These calculated values have been blurred a little, so none is exact

## GaSb [F-43m], Al migration by the interstitial mechanism, zinc-blende, charge +1
approximate r2SCAN meta-GGA results
ΔE$_{m}$ for 3D migration: 1.7 eV

## o-HfO$_{2}$ [Pca2$_{1}$], F incorporated on the O sublattice complexed with C incorporated on the O sublattice ($\mathrm{F_{O}}$–$\mathrm{C_{O}}$)
approximate HSE06 hybrid DFT results
transition level ε(+2/+1) measured from the VBM: 2.75 eV